Output of a DFT surrogate.

SeScIrO6 (P312) by ML-r2SCAN shifted to the HSE06 gap -> efficiency of an ideal solar cell 0.5 μm thick by direct absorption 16.7 %